crystal & space group & case & functional & remark & (0/−) level relative to the valence band maximum [eV] \\
\hline
BaSe₃ (barium triselenide) & P4̄2₁m, tetragonal & phosphorus substituting for selenium (PSe) & ML-DD-RSH-CAM & further charges may be stable & 1.0 \\
Y₃ONS₂ & C2/m, monoclinic & nitrogen-on-sulfur antisite defect (NS) & ML-r²SCAN with HSE06 band edges & further charges may be stable & 0.9 \\
MgCdTe₂ & I4̄2d, tetragonal & indium substituting for cadmium (InCd) & ML-DD-RSH-CAM & further charges may be stable & 2.5 \\
Na2UO2(P2O7) & Pmmn & Na vacancy & ML-r²SCAN with HSE06 band edges & further charges may be stable & 1.4 \\
As (arsenic) & R3̄, rhombohedral & carbon substitutional (CAs) & ML-r²SCAN+rVV10 with HSE06 band edges & further charges may be stable & 0.3 \\
MgP2 & P43212 & P vacancy & ML-HSE06 & further charges may be stable & 1.3 \\
Y2(CO3)3 & I213 & Ca on Y's site & ML-HSE06 & further charges may be stable & 1.1 \\
LaCeTl2W10Se23 & P1 & Tl on Ce's site & ML-HSE06 & further charges may be stable & 0.4 \\